Q: What does ML-r2SCAN+rVV10 with HSE06 band edges give for the Nb (110)/SrTiO₃ (100) contact (remark: this method failed a lab check)?
A: The electron barrier height is 0.2 eV.